Estimated by a model fitted to DFT

Within ML-estimated HSE, Re on Si's site next to interstitial Cl in 4H-SiC (P63mc) is found to have an association energy for Re_Si (q = +2) + Cl_i (q = +1) -> (Re_Si-Cl_i) (q = +3) (positive if bound) of -0.36 eV.
Chromium interstitial migration in θ-alumina (singly positive) was studied in ML-estimated r²SCAN, where its migration barrier equals 0.4 eV.
The complex formed by a copper interstitial and an iron interstitial in m-hafnium oxide was studied in surrogate HSE (remark: shallow levels aren't counted), where its transition level ε(2-/3-) measured from the VBM equals 5.63 eV.
The complex formed by a substitutional lutetium impurity at the tin site and a substitutional antimony impurity at the tin site in tetragonal tin monoxide was studied in surrogate HSE, where its association energy for Lu_Sn (q = -1) + Sb_Sn (q = +1) -> (Lu_Sn-Sb_Sn) (q = 0) (positive if bound) equals 0.27 eV.